Estimates, from a fitted model

For each compound: ML-estimated shear modulus G [GPa]; ML-estimated bulk modulus [gigapascals]
Ba2TiH2O5: 30.7 60
Rb14Sr2Cl4O15: 10.8 27
Er2Ca3Si5O16: 60 120
AlH2: 15.8 22
Ti6C5: 170 230
ScCl2 (Fm-3m): 15.8 27
GaF2: 17.0 34
CaCd(CO3)2: 36.3 90
Zn2Ge0.9Si0.1: 38.7 74
ZnZrNi2Sb2: 49.3 100
Fe3BiO6: 47.0 110
Ba2Mg4Ge3: 32.6 42
KAl2Cl5O: 9.5 16
B3Ni5: 98 230
Ti2ReO6: 99 210
Hf3Si6C2: 104 150
Rh2Te0.12O2.88: 84 230
Sn1.4Hf0.6O2.946: 25.6 45
Cr1.9Mn0.1O3: 113 230
Cd2Ge: 25.9 59
Ag0.98Mo0.02: 29.8 100
PRh: 85 190
Ag3AlF6: 18.6 67
AlCoLa2P4: 48.6 90